In place of calculations or measurements, all entries below give a machine-learned model's estimate of what the named method would yield. Some random noise has been added.

For the cluster binding energy (isolated neutral vacancy and dopants minus the neutral cluster) for the vacancy-dopant cluster In2BiV in germanium, the ML-estimated HSE06 value is 3.7 eV.
Turning to silicon containing the Ag_i defect attached to a vacancy whose nearest neighbours include two P (remark: all defects neutral), the ML-estimated HSE06 interstitial trapping energy amounts to 4.5 eV.
The value we adopt for the ML-estimated HSE06 binding energy of the P_Ge substitutional defect paired with Pt occupying one Si site at nearest-neighbour distance in SiGe, ordered as zinc blende (the real alloy is random) (remark: all defects neutral) is 2.0 eV.
The ML-estimated r2SCAN+rVV10 data give the work of adhesion (energy per area to part the interface into relaxed surfaces, leaving the impurity where the energy is lower) for Ni(111)/ZrO2(100) (polar orthorhombic hafnia structure) with S at a dose of 1.0e15 cm^-2 between film and substrate (remark: this method failed a lab check: a work of adhesion's change between two substrates) as about 0.5 J/m².
ML-estimated HSE06 | the nearest-neighbour pair of an extra Cu atom between lattice sites and an extra Zr atom between lattice sites in wurtzite GaN | binding energy (neutral pair relative to its separate neutral parts, positive if bound) | 1.33 eV
What does ML-estimated r2SCAN+rVV10 give for the relaxed separation energy per unit area of the RuAl(110)/α-MoB-type WB(112) interface with H at 0.83 monolayer coverage (remark: this method has passed no lab check, and failed one on pairs that react)? 2.4 J/m².
Evaluating the binding energy (cost of moving the two defects far apart, all species neutral) for a defect pair in In0.5Ga0.5As, with In and Ga in alternate (001) planes (the real alloy is mostly random) with the Sr_Ga substitutional defect next to a single Te atom replacing As with ML-estimated HSE06 gives about 1.4 eV.
The ML-estimated HSE06 result for the trap binding energy (last interstitial only, all species neutral, positive if trapped) of an interstitial Cu atom trapped by a complex of one vacancy and three S on adjoining lattice sites in Ge is 2.1 eV.
The short answer is that the ML-estimated HSE06 binding energy (energy released when two neutral defects form a neutral pair) for Cu2O containing the Sb-on-Cu substitution and Al at a site normally held by Cu as nearest neighbours is 1.95 eV.
The table lists the ML-estimated r2SCAN energy of segregation (dopant at the optimal interface site minus dopant in the semiconductor) for amorphous Y2Zr2O7 on Si3Ge(001) with a substitutional C atom at the interface (remark: an idealized interface; a learned potential made the glass) as -1.1 eV.
Evaluating the relaxed work of separation for LaAlO3(10-10) (rhombohedral perovskite structure) covered first with 4.3e14 atoms/cm² of O and then with Rh(111) (remark: not checked against measurements) with ML-estimated r2SCAN gives 0.9 J/m².
ML-estimated HSE06 | a monovacancy with two In and two Sn substituted in its first shell in silicon | total binding energy (neutral cluster relative to all its separate neutral parts, positive if bound) | 5.0 eV
The association energy (energy released on pairing, with all species neutral) obtained with ML-estimated HSE06 for Al at an interstitial site and one Zn atom in place of a host Ge atom side by side in germanium is 1.9 eV.
In the ML-estimated r2SCAN+rVV10 description of the Os(0001)/TaN(10-11) (ε-TaN structure) interface with 1.3e15 N atoms per square centimetre (remark: this method has passed no lab check, and failed one on pairs that react), the relaxed separation energy per unit area is 2.2 J/m².
The ML-estimated HSE06 binding energy (energy released when two neutral defects form a neutral pair) for the nearest-neighbour pair of one La atom in place of a host Si atom and B at a site normally held by Si in SiGe (F-43m) is 0.8 eV.
ML-estimated HSE06 | Ni on the Si sublattice with the P-on-Si substitution as its nearest neighbour in Si (Fd-3m) | pair stabilization energy (energy saved by combining two neutral defects into a neutral complex) | 1.9 eV
